{"formula": "a-Ag–In (65 at.% Ag and 35 at.% In)", "xc": "ML-r²SCAN+rVV10", "remark": "a learned potential made the glass", "formation energy [eV/atom]": -0.04}
{"formula": "melt-quenched amorphous Ga0.35Al0.26Hf0.25La0.14Ox", "xc": "ML-r²SCAN+rVV10", "remark": "a learned potential made the glass", "formation energy [eV/atom]": -3.04}